A fitted model's guesses for possibly hypothetical materials (not simulated directly).

[ML-HSE06+SOC] junction between Cd₀.₄₃₇₅Mg₀.₅₆₂₅S₀.₉₃₇₅Se₀.₀₆₂₅ and AlAsSb (Sb content 43.75%), pseudomorphic on Ge(110) (remark: this method failed a lab check): valence band offset ΔE_v (positive if lower in AlAs₀.₅₆₂₅Sb₀.₄₃₇₅) = -2.22 eV
[ML-HSE06+SOC] junction between ZnCdSe (Zn content 81.25%) and Cd₀.₂₅Mg₀.₇₅S₀.₃₇₅Se₀.₆₂₅, pseudomorphic on InP(001) (remark: this method failed a lab check): valence band offset ΔE_v (positive if lower in Cd₀.₂₅Mg₀.₇₅S₀.₃₇₅Se₀.₆₂₅) = 0.83 eV
[ML-HSE06+SOC] junction between MgZnO (Mg content 18.75%) and InN, pseudomorphic on GaN(10−10) (remark: this method failed a lab check): valence band offset ΔE_v (positive if lower in InN) = -0.80 eV
[ML-HSE06+SOC] ZnTe/Hg0.3125Cd0.6875S0.0625Te0.9375 on CdTe(001) (remark: this method failed a lab check): valence band offset ΔE_v (positive if lower in Hg₀.₃₁₂₅Cd₀.₆₈₇₅S₀.₀₆₂₅Te₀.₉₃₇₅) = 0.04 eV
[ML-HSE06+SOC] junction between InGaAs (In content 56.25%) and Al₀.₆₂₅Ga₀.₃₇₅As₀.₆₈₇₅P₀.₃₁₂₅, pseudomorphic on GaAs(001) (remark: this method failed a lab check): valence band offset ΔE_v (positive if lower in Al₀.₆₂₅Ga₀.₃₇₅As₀.₆₈₇₅P₀.₃₁₂₅) = 0.65 eV
[ML-HSE06+SOC] In0.875Al0.125As0.4375Sb0.5625/Al0.5625Ga0.4375As0.4375Sb0.5625 on InAs0.5625Sb0.4375(001) (remark: this method failed a lab check): valence band offset ΔE_v (positive if lower in Al₀.₅₆₂₅Ga₀.₄₃₇₅As₀.₄₃₇₅Sb₀.₅₆₂₅) = -0.04 eV
[ML-HSE06+SOC] junction between GaN and CdZnO (Cd content 6.25%), pseudomorphic on GaN(10−10) (remark: this method failed a lab check): valence band offset ΔE_v (positive if lower in Cd₀.₀₆₂₅Zn₀.₉₃₇₅O) = -0.11 eV
[ML-HSE06+SOC] junction between InGaAs (In content 56.25%) and MgSe, pseudomorphic on GaAs(001) (remark: this method failed a lab check): valence band offset ΔE_v (positive if lower in MgSe) = 1.92 eV
[ML-HSE06+SOC] junction between AlGaP (Al content 50%) and ZnSSe (Se content 68.75%), pseudomorphic on MgS₀.₉₃₇₅Te₀.₀₆₂₅(001) (remark: this method failed a lab check): valence band offset ΔE_v (positive if lower in ZnS₀.₃₁₂₅Se₀.₆₈₇₅) = 0.43 eV
[ML-HSE06+SOC] junction between GaAsSb (Sb content 31.25%) and InGaAs (In content 87.5%), pseudomorphic on GaSb(001) (remark: this method failed a lab check): valence band offset ΔE_v (positive if lower in In₀.₈₇₅Ga₀.₁₂₅As) = 0.41 eV
[ML-HSE06+SOC] junction between InAs and InAlAs (In content 50%), pseudomorphic on GaAs(110) (remark: this method failed a lab check): valence band offset ΔE_v (positive if lower in In₀.₅Al₀.₅As) = 0.47 eV
[ML-HSE06+SOC] junction between In₀.₄₃₇₅Ga₀.₅₆₂₅As₀.₄₃₇₅Sb₀.₅₆₂₅ and Al₀.₇₅Ga₀.₂₅As₀.₁₈₇₅Sb₀.₈₁₂₅, pseudomorphic on In₀.₇₅Ga₀.₂₅As(110) (remark: this method failed a lab check): valence band offset ΔE_v (positive if lower in Al₀.₇₅Ga₀.₂₅As₀.₁₈₇₅Sb₀.₈₁₂₅) = 0.24 eV
[ML-HSE06+SOC] GaSb/Zn0.5Cd0.5Se on In0.875Al0.125As(001) (remark: this method failed a lab check): valence band offset ΔE_v (positive if lower in Zn₀.₅Cd₀.₅Se) = 1.44 eV
[ML-HSE06+SOC] In0.5Al0.4375Ga0.0625P/GaAs0.8125P0.1875 on GaP(001) (remark: this method failed a lab check): valence band offset ΔE_v (positive if lower in GaAs₀.₈₁₂₅P₀.₁₈₇₅) = -0.66 eV
[ML-HSE06+SOC] junction between AlGaN (Al content 75%) and In₀.₀₆₂₅Al₀.₂₅Ga₀.₆₈₇₅N, pseudomorphic on In₀.₁₂₅Al₀.₈₇₅N(0001) (remark: this method failed a lab check): valence band offset ΔE_v (positive if lower in In₀.₀₆₂₅Al₀.₂₅Ga₀.₆₈₇₅N) = -0.43 eV
[ML-HSE06+SOC] junction between InAsP (P content 81.25%) and InAlAs (In content 50%), pseudomorphic on In₀.₂₅Al₀.₇₅As(110) (remark: this method failed a lab check): valence band offset ΔE_v (positive if lower in In₀.₅Al₀.₅As) = -0.03 eV
[ML-HSE06+SOC] junction between SiGe (Ge content 87.5%) and Al₀.₅₆₂₅Ga₀.₄₃₇₅As₀.₆₂₅P₀.₃₇₅, pseudomorphic on GaAs(110) (remark: this method failed a lab check): valence band offset ΔE_v (positive if lower in Al₀.₅₆₂₅Ga₀.₄₃₇₅As₀.₆₂₅P₀.₃₇₅) = 1.02 eV
[ML-HSE06+SOC] In0.125Al0.8125Ga0.0625As0.0625P0.9375/In0.5625Al0.4375P on Al0.6875Ga0.3125P(001) (remark: this method failed a lab check): valence band offset ΔE_v (positive if lower in In₀.₅₆₂₅Al₀.₄₃₇₅P) = -0.30 eV
[ML-HSE06+SOC] Al0.8125Ga0.1875Sb/In0.4375Al0.5Ga0.0625As0.25Sb0.75 on AlAs0.55Sb0.45(001) (remark: this method failed a lab check): valence band offset ΔE_v (positive if lower in In₀.₄₃₇₅Al₀.₅Ga₀.₀₆₂₅As₀.₂₅Sb₀.₇₅) = -0.06 eV
[ML-HSE06+SOC] junction between Al₀.₁₂₅Ga₀.₈₇₅As₀.₅₆₂₅Sb₀.₄₃₇₅ and In₀.₃₁₂₅Al₀.₆₈₇₅As₀.₉₃₇₅P₀.₀₆₂₅, pseudomorphic on Hg₀.₂₅Mg₀.₇₅Se(001) (remark: this method failed a lab check): valence band offset ΔE_v (positive if lower in In₀.₃₁₂₅Al₀.₆₈₇₅As₀.₉₃₇₅P₀.₀₆₂₅) = 0.63 eV
[ML-HSE06+SOC] junction between InAlAs (In content 81.25%) and In₀.₂₅Al₀.₇₅As₀.₅₆₂₅Sb₀.₄₃₇₅, pseudomorphic on InP(001) (remark: this method failed a lab check): valence band offset ΔE_v (positive if lower in In₀.₂₅Al₀.₇₅As₀.₅₆₂₅Sb₀.₄₃₇₅) = -0.15 eV
[ML-HSE06+SOC] Al0.3125Ga0.6875As/Al0.0625Ga0.9375As on GaP0.75Sb0.25(001) (remark: this method failed a lab check): valence band offset ΔE_v (positive if lower in Al₀.₀₆₂₅Ga₀.₉₃₇₅As) = -0.14 eV
[ML-HSE06+SOC] junction between InAlN (In content 37.5%) and AlGaN (Al content 56.25%), pseudomorphic on AlN(10−10) (remark: this method failed a lab check): valence band offset ΔE_v (positive if lower in Al₀.₅₆₂₅Ga₀.₄₃₇₅N) = 0.54 eV
[ML-HSE06+SOC] junction between MgSe and MgSeTe (Te content 50%), pseudomorphic on Ge(110) (remark: this method failed a lab check): valence band offset ΔE_v (positive if lower in MgSe₀.₅Te₀.₅) = -1.11 eV